Neural-network predictions (not simulated directly):

Within ML-r2SCAN+rVV10, Sr$_{2}$Ca$_{4}$Te$_{3}$SeS$_{2}$ in P2$_{1}$/m, monoclinic is found to have a shear modulus of 29.8 GPa.

Within ML-r2SCAN, Ac$_{3}$GeSe$_{2}$ in Immm, orthorhombic is found to have a shear modulus of 35.2 GPa.

Within ML-r2SCAN, Ca2Zn2In3 in C2/m is found to have a shear modulus of 26.3 GPa.

Within ML-r2SCAN, Sr$_{2}$NiAgP$_{2}$ in P$\bar{6}$m2, hexagonal is found to have a shear modulus of 40.4 GPa.

Ba$_{3}$H$_{5}$Cl in Cmcm, orthorhombic was studied in ML-r2SCAN+D4, where its shear modulus equals 18.5 GPa.

CeMgZr$_{3}$N$_{6}$ in Cmc2$_{1}$, orthorhombic was studied in ML-r2SCAN, where its shear modulus equals 106 GPa.

Be2LaAl3O8 in Pna21 was studied in ML-r2SCAN, where its shear modulus equals 90 GPa.

Within ML-r2SCAN, Fe$_{4}$HfSi$_{3}$ in Im$\bar{3}$m, cubic is found to have a shear modulus of 163 GPa.